Approximate values from a learned model for known or invented materials:

Calculations on amorphous Ta0.76Ti0.24O2.38 with ML-r²SCAN+rVV10 (remark: a learned potential made the glass) yield a Young's modulus of 96 GPa. With ML-DFT (r2SCAN), we obtain for Zr2AlVGaAgPt5 (#2) a predicted band gap of 0.00 eV.